Estimated by a model fitted to DFT

Calculations on P-421m BaTe3(100) on R-3m RbHoO2(0001) with ML-r2SCAN+rVV10 yield a work of separation W<sub>sep</sub> of 0.37 J/m².